Ge3Bi4O12 in I-43d by ML-r²SCAN => high-frequency relative permittivity 4.2
yttrium gold fluoride YAuF6 in P422, No. 89 by ML-r²SCAN => ε_elec from r2SCAN 2.5
Hg2GaTe3I in P21, No. 4 by ML-HSE => high-frequency relative permittivity 8
rubidium gadolinium scandium oxide Rb2GdScO4 in P-31m, No. 162 by ML-HSE => high-frequency relative permittivity 3.5
calcium iridium oxide CaIr2O4 in Fd-3m, No. 227 by ML-r²SCAN => ε_elec from r2SCAN 6.1
K2NaSiAs2 in P-1 by ML-r²SCAN and r²SCAN+rVV10 => high-frequency relative permittivity 5.8
francium rubidium gold antimonide FrRb2Au3Sb2 in R-3m, No. 166 by ML-HSE => high-frequency relative permittivity 7.7
SrNp2Pa2PtS10 in Pnma, No. 62 by ML-HSE => high-frequency relative permittivity 9
NaBiO2 in C2/m by ML-HSE => high-frequency relative permittivity 4.4
Ce2SeCl2F2 in R-3m, No. 166 by ML-HSE => high-frequency relative permittivity 3.8
aluminum zinc phosphide AlZn3P3 in P63/mmc, No. 194 by ML-HSE => high-frequency relative permittivity 11
Cr2InAsF12 in R-3, No. 148 by ML-r²SCAN => high-frequency relative permittivity 2.4
Sr2ZnGeS4 in I-42m, No. 121 by ML-r²SCAN => high-frequency relative permittivity 6.1
Sr6Ta3Mn17Si6O46 in R-3, No. 148 by ML-r²SCAN+U and HSE06 => high-frequency relative permittivity 4.1
Rb2TeSeS in Cc, No. 9 by ML-HSE => high-frequency relative permittivity 5.3
bismuth cobalt oxide Bi3CoO7 in Ama2, No. 40 by ML-r²SCAN+U => high-frequency relative permittivity 8
Li5Ni2Sc2RuO10 in C2, No. 5 by ML-HSE => high-frequency relative permittivity 4.5
GaVO3 in P21/m by ML-HSE => high-frequency relative permittivity 3.9
C6H12ClNO2 in P21, No. 4 by ML-r²SCAN => high-frequency relative permittivity 2.4
Ca2In3GaTe5Se in P2 by ML-r²SCAN => ε_elec from r2SCAN 10
tungsten cadmium arsenide WCd7As16 in I222, No. 23 by ML-r²SCAN and r²SCAN+rVV10 => high-frequency relative permittivity 13
TlGaSi2O6 in P1 by ML-r²SCAN => high-frequency relative permittivity 3.0
NaAsF6 in R-3, No. 148 by ML-r²SCAN => high-frequency relative permittivity 1.9
Li2AtBr in P3m1, No. 156 by ML-HSE => high-frequency relative permittivity 3.1
Sr2CoO2I2 in I4/mmm by ML-r²SCAN+U and HSE06 => high-frequency relative permittivity 4.1
CdBi4O9 in P2 by ML-r²SCAN => ε_elec from r2SCAN 6.1
silver samarium tin oxide AgSmSnO4 in P4/nmm, No. 129 by ML-r²SCAN => high-frequency relative permittivity 4.5
Gd4TeP2Br8 in Cc, No. 9 by ML-r²SCAN and HSE06 => high-frequency relative permittivity 4.8
Al2Cu3B2Te8Au in Amm2, No. 38 by ML-HSEsol => high-frequency relative permittivity 9
Mg2Zn3CdHg4Te10 in Pnma by ML-r²SCAN => ε_elec from r2SCAN 9
thorium zirconium nitride ThZrN3 in P21/m, No. 11 by ML-r²SCAN => high-frequency relative permittivity 9
BaYO(BO3) in P-62m, No. 189 by ML-r²SCAN => ε_elec from r2SCAN 3.4